Surrogate-model predictions

{"compound": "ScB2(10-11) (P6/mmm) grown on Li3Sb(100) (Fm-3m)", "method": "ML-estimated r2SCAN+rVV10", "remark": "this method failed a lab check: work of separation", "W_sep [J/m^2]": 1.82}
{"compound": "Fm-3m YSe(100) on Pna21 BiInO3(100)", "method": "ML-estimated r2SCAN+rVV10", "remark": "this method failed a lab check: work of separation", "W_sep [J/m^2]": 1.77}
{"compound": "Ru(10-11) (P63/mmc) grown on Be(10-10) (P63/mmc)", "method": "ML-estimated r2SCAN+rVV10", "W_sep [J/m^2]": 5.02}
{"compound": "TiAl-terminated Ti3AlC(111) with a Pd(001) overlayer", "method": "ML-estimated r2SCAN+rVV10", "remark": "this method has passed no lab check, and failed one on pairs that react", "W_sep [J/m^2]": 5.18}
{"compound": "P21/c Pt5Se4(001) on P42/mnm MgF2(110)", "method": "ML-estimated r2SCAN+rVV10", "remark": "this method failed a lab check: work of separation", "W_sep [J/m^2]": 0.37}
{"compound": "Pnma Ni2Ge(001) on Pa-3 ZnSe2(110)", "method": "ML-estimated r2SCAN+rVV10", "remark": "this method failed a lab check: work of separation", "W_sep [J/m^2]": 2.03}
{"compound": "NbC(110) with a TiN(001) overlayer", "method": "ML-estimated r2SCAN+rVV10", "remark": "this method has passed no lab check, and failed one on pairs that react", "W_sep [J/m^2]": 2.77}
{"compound": "ScSe(100) (Fm-3m) grown on SrTiO3(100) (Pm-3m)", "method": "ML-estimated r2SCAN+rVV10", "remark": "this method failed a lab check: work of separation", "W_sep [J/m^2]": 1.99}